Learned estimates of DFT results for possibly hypothetical materials (not simulated directly).

glassy Sb10Ge14As10Se66 by ML-DFT-HSE06 (remark: a learned potential made the glass) → estimated band gap (tail states excluded) 2.23 eV